Estimates for ideal, clean interfaces

Fm-3m ScSb(100) on P63/mmc Ti3Al(0001) was studied in surrogate r2SCAN+rVV10, where its interface separation energy equals 2.44 J/m².
Sr(111) on top of ZrSi(111) was studied in surrogate r2SCAN+rVV10 (remark: this method has passed no lab check, and failed one on pairs that react), where its work of interfacial separation per unit area equals 1.56 J/m².
Fm-3m PtIn2(110) on Pm-3m LuMg(110) was studied in surrogate r2SCAN+rVV10, where its interface separation energy equals 2.5 J/m².
Within surrogate r2SCAN+rVV10, ε-GaSe(0001) covered by rhombohedral CsICl2(01-12) is found to have an interface separation energy of 0.16 J/m².
Within surrogate r2SCAN+rVV10, trigonal Ni2In3(10-10) covered by tetragonal CoSn2(100) is found to have an interface separation energy of 2.1 J/m².
Within surrogate r2SCAN+rVV10, NiAs-type RhTe(10-10) covered by bcc K(100) is found to have an interface separation energy of 1.09 J/m².
Within surrogate r2SCAN+rVV10, CuAu(101) on NbN(110) (rock salt structure) (remark: this method has passed no lab check, and failed one on pairs that react) is found to have a work of interfacial separation per unit area of 2.8 J/m².
Within surrogate r2SCAN+rVV10, cubic CoSi(100) covered by orthorhombic YGe3(010) is found to have an interface separation energy of 2.77 J/m².
hcp Os(10-10) covered by cubic TbHg(110) was studied in surrogate r2SCAN+rVV10, where its interface separation energy equals 3.69 J/m².
Within surrogate r2SCAN+rVV10, rhombohedral CuAlO2(01-12) covered by cubic InP(110) is found to have an interface separation energy of 0.83 J/m².
orthorhombic InS(010) covered by hexagonal WSe2(0001) was studied in surrogate r2SCAN+rVV10, where its interface separation energy equals 0.25 J/m².
P6/mmm ZrB2(0001) on Fd-3m HfMo2(111) was studied in surrogate r2SCAN+rVV10, where its interface separation energy equals 8.12 J/m².
α-Pt2Si(101) covered by hexagonal Sm(0001) was studied in surrogate r2SCAN+rVV10, where its interface separation energy equals 3.63 J/m².
tetragonal LaOCl(001) covered by cubic GaAs(100) was studied in surrogate r2SCAN+rVV10, where its interface separation energy equals 0.54 J/m².
tetragonal SrNb4O6(001) covered by orthorhombic PtGe2(110) was studied in surrogate r2SCAN+rVV10, where its interface separation energy equals 1.19 J/m².
Within surrogate r2SCAN+rVV10, CuZn(110) on top of N-ended Ti3AlN(111) (remark: this method has passed no lab check, and failed one on pairs that react) is found to have a work of interfacial separation per unit area of 2.3 J/m².
trigonal CaMg2Bi2(0001) covered by hexagonal Pr(0001) was studied in surrogate r2SCAN+rVV10 (remark: this method failed a lab check: work of separation), where its interface separation energy equals 1.47 J/m².
cubic KZnF3(100) covered by tetragonal HfO2(001) was studied in surrogate r2SCAN+rVV10, where its interface separation energy equals 1.35 J/m².
Within surrogate r2SCAN+rVV10, P63/mmc V2AlC(0001) on Fd-3m MgRh2O4(111) (remark: this method failed a lab check: work of separation) is found to have an interface separation energy of 4.05 J/m².
hexagonal Ti(0001) covered by tetragonal Mn2Au(001) was studied in surrogate r2SCAN+rVV10, where its interface separation energy equals 3.93 J/m².
cubic ZrRu(110) covered by fcc Au(110) was studied in surrogate r2SCAN+rVV10, where its interface separation energy equals 3.36 J/m².
orthorhombic NiSi(011) covered by tetragonal NbP(001) was studied in surrogate r2SCAN+rVV10, where its interface separation energy equals 4.04 J/m².
orthorhombic Pd2B(010) covered by orthorhombic Ag3Sn(021) was studied in surrogate r2SCAN+rVV10, where its interface separation energy equals 2.56 J/m².
Within surrogate r2SCAN+rVV10, hexagonal ZrNi3(10-10) covered by tetragonal CuAu(110) is found to have an interface separation energy of 3.48 J/m².
Within surrogate r2SCAN+rVV10, rutile IrO2(110) covered by rhombohedral Ti8C5(01-12) is found to have an interface separation energy of 5.94 J/m².
Within surrogate r2SCAN+rVV10, hexagonal ScB2(0001) covered by hexagonal MgB2(0001) is found to have an interface separation energy of 7.18 J/m².
orthorhombic ScGe(111) covered by B2 TbMg(100) was studied in surrogate r2SCAN+rVV10, where its interface separation energy equals 2.26 J/m².
Within surrogate r2SCAN+rVV10, cubic Li3Sb(110) covered by rhombohedral FeBO3(10-11) is found to have an interface separation energy of 1.82 J/m².
I4/mmm NbGa3(001) on P-3m1 BaMg2P2(10-11) was studied in surrogate r2SCAN+rVV10 (remark: this method failed a lab check: work of separation), where its interface separation energy equals 1.09 J/m².
Within surrogate r2SCAN+rVV10, A15 Nb3Te(100) covered by orthorhombic Pd7Se4(010) is found to have an interface separation energy of 3.88 J/m².
Within surrogate r2SCAN+rVV10, orthorhombic BaTiO3(100) covered by hexagonal WC(10-10) (remark: this method failed a lab check: work of separation) is found to have an interface separation energy of 1.43 J/m².
Within surrogate r2SCAN+rVV10, Zn(0001) on top of MoN(10−11) (remark: this method has passed no lab check, and failed one on pairs that react) is found to have a work of interfacial separation per unit area of 2.16 J/m².